Machine-learning estimates, not calculations

polar orthorhombic HfO<sub>2</sub> in Pca2<sub>1</sub>, lithium–silicon defect pair (Li<sub>Hf</sub>–Si<sub>O</sub>) by ML-predicted HSE06 (remark: shallow levels aren't counted) => transition level ε(3−/4−) measured from the VBM 4.23 eV
α-Al<sub>2</sub>O<sub>3</sub>, germanium–lithium defect pair (Ge<sub>Al</sub>–Li<sub>Al</sub>) by ML-predicted HSE06 => E<sub>b</sub> (E<sub>F</sub> = E<sub>v</sub> + E<sub>g</sub>/2, > 0 is attractive) 1.18 eV